Estimates for ideal, clean interfaces

estimated r2SCAN+rVV10 run on tetragonal Co₂B(101)/MoSi2-type TaNi₂(001) finished: ideal work of separation (W_sep) = 4.97 J m-2
estimated r2SCAN+rVV10 run on cubic LaRh₂(111)/cubic DyH₂(111) finished: ideal work of separation (W_sep) = 1.85 J m-2
estimated r2SCAN+rVV10 run on tetragonal FePd(001)/tetragonal CrO₂(101) finished: ideal work of separation (W_sep) = 3.36 J m-2
estimated r2SCAN+rVV10 run on NiAl(110) on top of CaF₂(110) (remark: this method failed a lab check: a work of adhesion's change between two substrates) finished: separation work = 0.69 J m-2
estimated r2SCAN+rVV10 run on tetragonal CuGaTe₂(110)/P-AuBr(001) finished: ideal work of separation (W_sep) = 0.21 J m-2
estimated r2SCAN+rVV10 run on Fm-3m Co2FeAl(111) on Pm-3m ScAl3(100) finished: ideal work of separation (W_sep) = 4.06 J m-2
estimated r2SCAN+rVV10 run on P-3m1 BaMg2Sb2(0001) on P-3m1 CaZn2As2(10-11) finished: ideal work of separation (W_sep) = 0.79 J m-2
estimated r2SCAN+rVV10 run on Pm-3m LuMg(100) on Fm-3m Pd(100) finished: ideal work of separation (W_sep) = 4.83 J m-2